Crystal & Space group & Method & Electron effective mass [m₀] \\
\hline
KNa2TlBr4 & P2/m, no. 10 & ML-r2SCAN+rVV10 & 0.59 \\